# Approximate values from a learned model for materials that may not exist

1. interface between Bi3Ba and HfO2, interfacial oxygen 4.5 nm⁻²: ML-r2SCAN (remark: a learned potential made the glass; this method failed a lab check) effective work function 4.32 eV
2. interface between crystalline CrMo and SiO2: ML-r2SCAN (remark: a learned potential made the glass; this method failed a lab check) effective work function 4.09 eV
3. interface between Mg3Ti and HfO2: ML-r2SCAN (remark: a learned potential made the glass; this method failed a lab check) effective work function 3.30 eV
4. interface between BaNi and ZrO2: ML-r2SCAN (remark: a learned potential made the glass; this method failed a lab check) effective work function 3.56 eV
5. HfRu on amorphous SiO2: ML-r2SCAN (remark: a learned potential made the glass; this method failed a lab check) effective work function 3.81 eV
6. crystalline PtNi on amorphous HfO2 with 2 O/nm² between them: ML-r2SCAN (remark: a learned potential made the glass; this method failed a lab check) effective work function 5.41 eV
7. interface between crystalline Mo3HfC4 and Al2O3, interfacial oxygen 4.5 nm⁻²: ML-r2SCAN (remark: a learned potential made the glass; this method failed a lab check) effective work function 4.32 eV
8. Os3Hf on amorphous HfO2: ML-r2SCAN (remark: a learned potential made the glass; this method failed a lab check) effective work function 3.99 eV
9. Ir3Mo on amorphous HfO2 with 7 O/nm² between them: ML-r2SCAN (remark: a learned potential made the glass; this method failed a lab check) effective work function 5.58 eV
10. interface between crystalline HfNbC2 and ZrO2: ML-r2SCAN (remark: a learned potential made the glass; this method failed a lab check) effective work function 3.93 eV
11. interface between crystalline Zr3MoN4 and Al2O3, interfacial oxygen 7 nm⁻²: ML-r2SCAN (remark: a learned potential made the glass; this method failed a lab check) effective work function 5.13 eV
12. interface between crystalline HfVN2 and HfO2, interfacial oxygen 7 nm⁻²: ML-r2SCAN (remark: a learned potential made the glass; this method failed a lab check) effective work function 4.78 eV
13. MnHf on amorphous Al2O3: ML-r2SCAN (remark: a learned potential made the glass; this method failed a lab check) effective work function 3.62 eV
14. interface between In3Ni and ZrO2, interfacial oxygen 4.5 nm⁻²: ML-r2SCAN (remark: a learned potential made the glass; this method failed a lab check) effective work function 4.63 eV
15. interface between Os3Al and ZrO2, interfacial oxygen 4.5 nm⁻²: ML-r2SCAN (remark: a learned potential made the glass; this method failed a lab check) effective work function 4.44 eV
16. interface between ZnSi3 and HfO2: ML-r2SCAN (remark: a learned potential made the glass; this method failed a lab check) effective work function 3.67 eV
17. interface between Ba3Ir and HfO2: ML-r2SCAN (remark: a learned potential made the glass; this method failed a lab check) effective work function 3.24 eV
18. interface between Bi3Ta and HfSiO4, interfacial oxygen 2 nm⁻²: ML-r2SCAN (remark: a learned potential made the glass; this method failed a lab check) effective work function 4.67 eV
19. interface between Mo3Tc and ZrO2: ML-r2SCAN (remark: a learned potential made the glass; this method failed a lab check) effective work function 4.05 eV
20. interface between crystalline Pt3Ni and SiO2: ML-r2SCAN (remark: a learned potential made the glass; this method failed a lab check) effective work function 5.21 eV
21. interface between Fe3Cr and SiO2: ML-r2SCAN (remark: a learned potential made the glass; this method failed a lab check) effective work function 4.17 eV
22. interface between Sb3Si and ZrO2: ML-r2SCAN (remark: a learned potential made the glass; this method failed a lab check) effective work function 4.41 eV
23. interface between IrSi and SiO2: ML-r2SCAN (remark: a learned potential made the glass; this method failed a lab check) effective work function 4.41 eV
24. interface between largely disordered Ca3Si and HfO2, interfacial oxygen 2 nm⁻²: ML-r2SCAN (remark: a learned potential made the glass; this method failed a lab check) effective work function 3.32 eV
25. interface between crystalline CoTc and HfSiO4, interfacial oxygen 7 nm⁻²: ML-r2SCAN (remark: a learned potential made the glass; this method failed a lab check) effective work function 5.58 eV
26. interface between Rh3Cd and HfO2: ML-r2SCAN (remark: a learned potential made the glass; this method failed a lab check) effective work function 4.28 eV
27. interface between crystalline PtRu and ZrO2: ML-r2SCAN (remark: a learned potential made the glass; this method failed a lab check) effective work function 4.92 eV
28. interface between crystalline BiNb and Al2O3: ML-r2SCAN (remark: a learned potential made the glass; this method failed a lab check) effective work function 4.29 eV
29. interface between Ge3Ru and SiO2: ML-r2SCAN (remark: a learned potential made the glass; this method failed a lab check) effective work function 4.29 eV
30. crystalline Sc3AlC4 on amorphous Al2O3: ML-r2SCAN (remark: a learned potential made the glass; this method failed a lab check) effective work function 3.44 eV
31. interface between Al3Ir and Al2O3, interfacial oxygen 7 nm⁻²: ML-r2SCAN (remark: a learned potential made the glass; this method failed a lab check) effective work function 3.62 eV
32. V3Fe on amorphous ZrO2: ML-r2SCAN (remark: a learned potential made the glass; this method failed a lab check) effective work function 3.97 eV